ML estimates for real and hypothetical materials

In0.125Al0.875As0.625Sb0.375/Al0.1875Ga0.8125As0.0625Sb0.9375 heterojunction on a (001) InP substrate by ML-HSE06 with spin–orbit coupling (remark: this method failed a lab check) → CBM of Al0.1875Ga0.8125As0.0625Sb0.9375 relative to In0.125Al0.875As0.625Sb0.375 0.04 eV
amorphous As22Se40Te38 by an ML model of a learned potential → density 4.92 g/cm³
Zr2Pd/diamond(111) by ML-r2SCAN with HSE06 band edges (remark: this method failed a lab check) → Schottky barrier to the conduction band 4.00 eV
Er3As2P2Pd7 (space group P-3m1, no. 164) by ML-r²SCAN → ħω_p 3.11 eV
Ta7Te2S (space group C2/m, no. 12) by ML-r2SCAN+rVV10 → compression modulus 88 GPa
PtS2 (space group R-3m, no. 166) by ML-HSE06, on the structure from r2SCAN+D4 → high-frequency dielectric constant (HSE06) 10.2
Li6(BO4)(BO3) (space group P21, no. 4), (101) face by ML-r²SCAN → surface formation energy 0.59 J/m²
PtOs2S6 (space group R-3m, no. 166) by ML-r²SCAN → predicted bandgap 0.00 eV
C20H10Cl6O2 (space group P-1), Cl on H's site by ML-HSE06 (remark: further charges may be stable) → (+1/0) donor level above the valence band 0.97 eV
C14H8N2O6Y (space group P-1) by ML-HSE06 → electronic dielectric constant 3.05
non-crystalline Si0.68Ta0.26Y0.06OxNy (N/(N+O) = 0.06) by ML-r²SCAN (remark: a learned potential made the glass) → predicted electronic band gap taking tail states into account 3.34 eV
non-crystalline SrO-ZrO2 (29 mol% ZrO2, balance SrO) by ML-r2SCAN with HSE06's shift (remark: a learned potential made the glass; this method failed a lab check) → predicted optical gap E_opt from Tauc extrapolation 4.68 eV